Values estimated by a neural network (not calculations):

[ML-r2SCAN] amorphous ZnGeP (atomic ratio Zn:Ge:P = 14:72:14) (remark: a learned potential made the glass): formation energy per atom = 0.1 eV/atom
[ML-r2SCAN+rVV10] amorphous Ga–Zn–In–Sn–O (15.1 at.% Ga, 12.6 at.% Zn, 10.9 at.% In, 3.3 at.% Sn and 58.2 at.% O) (remark: a learned potential made the glass): formation energy per atom = -1.8 eV/atom
[ML-r2SCAN+rVV10] amorphous Si90Ti5N5 at 3.394 g/cm³ (remark: a learned potential made the glass): formation energy per atom = 0.2 eV/atom
[ML-r2SCAN+rVV10] amorphous Zr–Na–Al–Ti–O (22 at.% Zr, 7.2 at.% Na, 6.1 at.% Al, 2.7 at.% Ti and 62 at.% O) (remark: a learned potential made the glass): formation energy per atom = -3.4 eV/atom
[ML-r2SCAN] amorphous NiWIrP (atomic ratio Ni:W:Ir:P = 63:17:14:6) (remark: a learned potential made the glass): formation energy per atom = 0.0 eV/atom
[ML-r2SCAN] amorphous FeSiB (atomic ratio Fe:Si:B = 81:9:10) (remark: a learned potential made the glass): formation energy per atom = 0.0 eV/atom
[ML-r2SCAN+rVV10] amorphous Hf–Si–O (19 at.% Hf, 14.3 at.% Si and 66.7 at.% O) (remark: a learned potential made the glass): formation energy per atom = -3.4 eV/atom
[ML-r2SCAN] amorphous FeNiBi (atomic ratio Fe:Ni:Bi = 74:16:10) (remark: a learned potential made the glass): formation energy per atom = 0.2 eV/atom
[ML-r2SCAN+rVV10] amorphous Si–Al–Ti–O (23.4 at.% Si, 9.8 at.% Al, 1.7 at.% Ti and 65 at.% O) (remark: a learned potential made the glass): formation energy per atom = -3.0 eV/atom
[ML-r2SCAN+rVV10] amorphous Sn–In–Ge–Si–O (13.5 at.% Sn, 13.1 at.% In, 4.6 at.% Ge, 4.3 at.% Si and 64.5 at.% O) (remark: a learned potential made the glass): formation energy per atom = -1.9 eV/atom
[ML-r2SCAN+rVV10] amorphous Zr–Al–O (22.7 at.% Zr, 12.8 at.% Al and 64.5 at.% O) (remark: a learned potential made the glass): formation energy per atom = -3.5 eV/atom
[ML-r2SCAN+rVV10] amorphous Ti–Hf–Nb–O (25.3 at.% Ti, 4.6 at.% Hf, 3 at.% Nb and 67.2 at.% O) (remark: a learned potential made the glass): formation energy per atom = -3.3 eV/atom
[ML-r2SCAN+rVV10] amorphous Te–Ti–Hf–W–O (24.83 at.% Te, 4.64 at.% Ti, 2.98 at.% Hf, 0.66 at.% W and 66.89 at.% O) (remark: a learned potential made the glass): formation energy per atom = -1.6 eV/atom
[ML-r2SCAN+rVV10] amorphous Al70Co30 oxide (remark: a learned potential made the glass): formation energy per atom = -2.8 eV/atom
[ML-r2SCAN] amorphous ZrWPtP (atomic ratio Zr:W:Pt:P = 35:23:15:27) (remark: a learned potential made the glass): formation energy per atom = -0.7 eV/atom
[ML-r2SCAN] amorphous TaHf (atomic ratio Ta:Hf = 66:34) (remark: a learned potential made the glass): formation energy per atom = 0.2 eV/atom